According to ML-r2SCAN meta-GGA, a pair of Mg_La and La_Mg antisite defects in La9Mg3O2 (space group P-3m1) (charge: 0) has a formation energy of a close antisite pair of 0.86 eV. At the ML-r2SCAN meta-GGA level, Al3Ir on amorphous ZrO2 with 7 O/nm² between them (remark: a learned potential made the glass) shows a rigid work of separation of 3.32 J/m^2.